Calculated results with some random noise added

{"formula": "4H-SiC", "case": "O interstitial beside an Al atom occupying a Si site", "xc": "approximate HSE06", "neutral complex dissociation energy [eV]": 1.7}
{"formula": "monoclinic HfO2", "case": "Al_Hf-In_Hf complex", "xc": "approximate HSE06", "remark": "the host may rearrange around Al_Hf–In_Hf(+1); a lower state of Al_Hf–In_Hf(+1) may be missing; the host may rearrange around Al_Hf(+1)", "binding energy (positive if they attract) (Al_Hf(+1) + In_Hf(0) → Al_Hf–In_Hf(+1)) [eV]": 1.95}